Estimated by a model fitted to DFT

1. I4/mmm In(110) on Im-3m Mo(111): ML-predicted r²SCAN+rVV10 work of separation (WoS) 2.9 J m-2
2. cubic CdTe(110) deposited on sulvanite-type Cu3TaTe4(110): ML-predicted r²SCAN+rVV10 work of separation (WoS) 0.4 J m-2
3. cubic Ir(111) deposited on tetragonal V8N(110): ML-predicted r²SCAN+rVV10 work of separation (WoS) 6.3 J m-2
4. bcc Cr(110) deposited on cubic TiPtGe(110): ML-predicted r²SCAN+rVV10 (remark: this method failed a lab check: work of separation) work of separation (WoS) 4 J m-2
5. Ce(001)/Ca-terminated CaTiO3(010) interface: ML-predicted r²SCAN+rVV10 (remark: this method failed a lab check: a work of adhesion's change between two substrates) interfacial cleavage energy 1.3 J m-2
6. P6/mmm LaGa2(0001) on I41/amd MoB(001): ML-predicted r²SCAN+rVV10 work of separation (WoS) 2.9 J m-2
7. Rh(111) on TiSi(210) (FeB structure): ML-predicted r²SCAN+rVV10 (remark: this method has passed no lab check, and failed one on pairs that react) interfacial cleavage energy 4.8 J m-2
8. tetragonal Mo5Si3(100) deposited on hexagonal Cr2AlC(0001): ML-predicted r²SCAN+rVV10 work of separation (WoS) 5 J m-2
9. CsCl-type TbZn(110) deposited on monoclinic ScNbO4(010): ML-predicted r²SCAN+rVV10 (remark: this method failed a lab check: work of separation) work of separation (WoS) 1.6 J m-2
10. I4/mcm Ta2Si(211) on Fm-3m Ca(111): ML-predicted r²SCAN+rVV10 work of separation (WoS) 2.2 J m-2
11. tetragonal KAlF4(001) deposited on orthorhombic K2PtS2(001): ML-predicted r²SCAN+rVV10 work of separation (WoS) 0.8 J m-2
12. Al(111)/Si-terminated CoSi(111) interface: ML-predicted r²SCAN+rVV10 (remark: this method has passed no lab check, and failed one on pairs that react) interfacial cleavage energy 3.1 J m-2